Values estimated by a neural network for known or invented materials (not simulated directly):

Hg3Nb2(SeO4)F10 (#43) by ML-r2SCAN+SOC => r2SCAN gap with the coupling 2.82 eV
Sn/ZnO(000-1) Schottky junction by ML-r2SCAN with HSE06 band edges (remark: this method failed a lab check) => hole barrier 2.17 eV